Approximate values from a learned model.

We ran ML-r²SCAN on NiSrH₃ in Pm3̄m and found that its shear-wave speed cs is 3.38 km/s.
We ran ML-r²SCAN+rVV10 and r²SCAN on Ag₂SrSiSe₃S in P1 and found that its Eb (electron polaron) is 21 meV.
When Ni₃Sc₄Mg in I4/mmm is calculated with ML-r²SCAN, the E is 98 GPa.
We ran ML-r²SCAN with spin–orbit coupling on NBa₄Ba₂PO₃ in P2₁/c and found that its spin-splitting energy ΔE (CB) is 0.0 meV.
We ran ML-r²SCAN on Ti₂PbO₆ in C2/m and found that its infrared intensity IIR of the strongest IR-active phonon is 3350 km/mol.
When InYGe₂ in P4/mmm is calculated with ML-r²SCAN, the ε2^inter(1 eV) is 41.4.
When TiAlGe in P4/nmm is calculated with ML-r²SCAN, the E_coh per atom is 4.47 eV atom⁻¹.
We ran ML-r²SCAN+rVV10 on PtTiTe₄ in C2/m and found that its formation energy with SOC is -0.55 eV atom⁻¹.
When Zn2Fe5Ag5Rh2Au6 in Cmmm is calculated with ML-r²SCAN, the average interband ε₂ between 800 and 2500 nm is 48.8.
We ran ML-r²SCAN on Ni₃InPt₄Mg₂ in I4̄3m and found that its ratio of absorption cross-section to particle volume for a small sphere suspended in water at wavelengths of 400 to 700 nm is 17.6 μm²/μm³.
When TiAs₂O₇ in P2₁/c is calculated with ML-r²SCAN with spin–orbit coupling, the spin-splitting energy ΔE (CB) is 0.0 meV.
When Ag₄ScLa₃ in P4/mmm is calculated with ML-r²SCAN, the intensity reflection coefficient at 550 nm is 49.5 %.
When C₇H₁₄NMgO₉As₂ in P1̄ is calculated with ML-r²SCAN+rVV10, the minimum lattice thermal conductivity κ_min is 1.23 W/(m·K).
When La14Ti12O45 in P-3 is calculated with ML-r²SCAN, the vib. free energy (298 K) is 32 meV atom⁻¹.
When Mo₂WB₂ in P4/mbm is calculated with ML-r²SCAN, the second-order elastic constant C33 is 529 GPa.
When SrP₂O₆ in P3̄1m is calculated with ML-r²SCAN with spin–orbit coupling, the k-linear conduction-band spin-splitting coefficient is 0.0000 eV Å.
When HfP₂O₇ in R3̄m is calculated with ML-r²SCAN shifted to the HSE06 gap, the Abbe value is 61.6.
We ran ML-r²SCAN+rVV10 on SPtTe₄ in P2/m and found that its mean sound velocity vm is 1.89 km/s.
When N₁₀H₈FeO₆ in C2/c is calculated with ML-r²SCAN+rVV10, the ⟨ωph⟩ is 958 1/cm.
When Sr₅GeSb₂ in Pnma is calculated with ML-r²SCAN+rVV10, the second-order elastic constant C66 is 24.5 GPa.
When MgSnHgGeI8 in Fm-3m is calculated with ML-r²SCAN+U+rVV10 shifted to the HSE06 gap, the predicted absorption onset relative to the band gap is 0.332 eV.
We ran ML-r²SCAN on LaAsO₄ in C2/c (at 300 K) and found that its κL at 100 nm grain size is 3.12 W/(m·K).
When GaHf₆TeAs in P3̄ is calculated with ML-r²SCAN, the ε2^inter(3 eV) is 14.0.
We ran ML-HSE06 with spin–orbit coupling on Si0.5625Ge0.40625Sn0.03125/AlP on Al0.125Ga0.875P(001) and found that its predicted band gap of the first layer is 0.90 eV.